# Neural-network predictions for known or invented materials (not calculations)

1. orthorhombic K16S8O7 (P222, no. 16): ML-HSE06 estimated E_gap 2.5 eV